1. a-(Al2O3)0.4(Ta2O5)0.35(B2O3)0.25: ML-DFT-r2SCAN (remark: a learned potential made the glass) static k value 9.6
2. a-Ga25Si36S39 (at.%): ML-DFT-r2SCAN (remark: a learned potential made the glass) static k value 12.3
3. amorphous Ta71Hf24Zr5 oxide: ML-DFT-r2SCAN (remark: a learned potential made the glass) static k value 18.6
4. a-(SnO2)0.53(GeO2)0.27(WO3)0.2: ML-DFT-r2SCAN (remark: a learned potential made the glass) static k value 11.6